Estimated by a model fitted to DFT

- α-quartz SiO2, Cd on Si's site next to a vacancy of Si: ML-HSE06 (remark: shallow levels aren't counted) -2/-3 level below the conduction band minimum 2.18 eV
- wurtzite AlN, vacancy on the N sublattice as a nearest neighbour of one La atom in place of a host Al atom: estimated HSE06 (remark: shallow levels aren't counted) transition level below conduction band (+3/+2) 4.44 eV
- cubic Sc2O3 [Ia-3], Si on O's site next to interstitial Cr: ML-HSE06 (remark: shallow levels aren't counted) +4/+2 transition level relative to the CBM (downward) 3.43 eV
- bixbyite In2O3, nearest-neighbour configuration of P substituting for O and a single Ca atom replacing In: surrogate HSE06 (remark: shallow levels aren't counted) distance of the +4/+2 level below the conduction band 0.81 eV
- zinc-blende InP, nearest-neighbour configuration of the C-on-In substitution and B occupying one In site: ML-HSE06 (remark: shallow levels aren't counted) distance of the +1/-1 level below the conduction band 0.06 eV
- monoclinic HfO2 [P21/c, monoclinic], Hf-site vacancy paired with a vanadium interstitial: ML-hybrid DFT (HSE06) (remark: shallow levels aren't counted) transition level ε(+1/-1) measured down from the CBM 3.97 eV
- alpha-Al2O3, interstitial O paired with the Li_Al substitutional defect at nearest-neighbour distance: ML-HSE06 (remark: shallow levels aren't counted) transition level below conduction band (-1/-2) 5.66 eV
- zinc-blende ZnTe, Cu interstitial beside Ca at a Zn site: surrogate HSE06 (remark: shallow levels aren't counted) transition level below conduction band (+1/-1) 0.29 eV
- beta-Ga2O3 [C2/m], 1NN complex of Ag substituting for Ga with the Cd_Ga substitutional defect: surrogate HSE06 (remark: shallow levels aren't counted) distance of the 0/-1 level below the conduction band 3.01 eV
- silicon, 1NN complex of an interstitial Cu atom with an extra Cu atom between lattice sites: ML-predicted HSE06 (remark: shallow levels aren't counted) distance of the +2/+1 level below the conduction band 0.59 eV
- wurtzite GaN [P63mc], Hf_Ga-Co_i pair: ML-HSE06 (remark: shallow levels aren't counted) E_C − ε(+3/+2) 2.41 eV
- cubic BAs [F-43m], Cl_As-Li_i complex: ML-predicted HSE06 (remark: shallow levels aren't counted) charge transition level (+3/+2) below the conduction band minimum 1.76 eV